# Values estimated by a neural network for real and hypothetical materials (not first-principles results)

Compound & Method & Remark & Electron Schottky barrier [eV] \\
\hline
InP(110) with a TiIr overlayer & ML-r2SCAN with HSE06 band edges & this method failed a lab check & 0.2 \\
InAlAs$_{2}$(110) with a Zr$_{2}$Ni overlayer & ML-r2SCAN with HSE06 band edges & this method failed a lab check & 0.4 \\
Ti2Ga3 on Si(111), with segregated Ge & ML-r2SCAN with HSE06 band edges & this method failed a lab check & 0.4 \\
SiGe(110) with a CuTe overlayer & ML-r2SCAN with HSE06 band edges & this method failed a lab check & 0.7 \\
SiGe(001) with a Ni$_{5}$Ga$_{3}$ overlayer & ML-r2SCAN with HSE06 band edges & this method failed a lab check & 0.7 \\
diamond(110) with a Rh$_{2}$Sn overlayer & ML-r2SCAN with HSE06 band edges & this method failed a lab check & 4.2 \\
NbRh on InAs(001) & ML-r2SCAN with HSE06 band edges & this method failed a lab check & -0.3 \\
c-BN(001) with a Mg overlayer & ML-r2SCAN with HSE06 band edges & this method failed a lab check & 3.1 \\
diamond(001) with a MoNi$_{4}$ overlayer & ML-r2SCAN with HSE06 band edges & this method failed a lab check & 4.4 \\
InGaP$_{2}$(001) with a Ti$_{2}$Pd$_{3}$ overlayer & ML-r2SCAN with HSE06 band edges & this method failed a lab check & 0.8 \\
AlGaN$_{2}$(000$\bar{1}$) with a Ta$_{5}$Si$_{3}$ overlayer & ML-r2SCAN with HSE06 band edges & this method failed a lab check & 1.5 \\
Nb3Te on 4H-SiC(0001) & ML-r2SCAN with HSE06 band edges & this method failed a lab check & 1.0 \\